Surrogate-model predictions for real and hypothetical materials (not first-principles results).

When SnAg2BaSe4 in P3_121 is calculated with ML-DD-RSH-CAM with spin-orbit coupling, the predicted band gap is 1.76 eV.